{"compound": "PmP2O6Br", "space_group": "P21/c", "system": "P vacancy", "method": "ML-DFT-HSE06", "remark": "further charges may be stable; 4f levels left out", "acceptor ionization energy (-/0) [eV]": 2.16}
{"compound": "molybdic anhydride (MoO3)", "space_group": "Pnma, No. 62", "system": "point defect N_{O}", "method": "ML-DD-RSH-CAM", "remark": "further charges may be stable", "acceptor ionization energy (-/0) [eV]": 2.89}
{"compound": "yttrium scandium nitride (YSc2N3)", "space_group": "P-3m1, No. 164", "system": "point defect Mg_{Y}", "method": "ML-r2SCAN with HSE06 band edges", "remark": "further charges may be stable", "acceptor ionization energy (-/0) [eV]": 0.00}
{"compound": "platinum tin selenide (PtSnSe)", "space_group": "Pca21, No. 29", "system": "point defect N_{Se}", "method": "ML-DFT-HSE06", "remark": "further charges may be stable", "acceptor ionization energy (-/0) [eV]": 0.50}
{"compound": "ZnO", "space_group": "P63mc", "system": "Fe on Zn's site", "method": "ML-DD-RSH-CAM", "remark": "further charges may be stable", "acceptor ionization energy (-/0) [eV]": 4.77}
{"compound": "potassium barium phosphide (KBa2P5)", "space_group": "Cmc21, No. 36", "system": "point defect Ba_{K}", "method": "ML-r2SCAN+rVV10 with HSE06 band edges", "remark": "further charges may be stable", "acceptor ionization energy (-/0) [eV]": 1.47}
{"compound": "ZnZrN2", "space_group": "P3m1", "system": "Ag on Zn's site", "method": "ML-r2SCAN with HSE06 band edges", "remark": "further charges may be stable", "acceptor ionization energy (-/0) [eV]": 0.48}
{"compound": "SrSb2F12", "space_group": "P-1, No. 2", "system": "point defect Vac_{F}", "method": "ML-DFT-HSE06", "remark": "further charges may be stable", "acceptor ionization energy (-/0) [eV]": 5.39}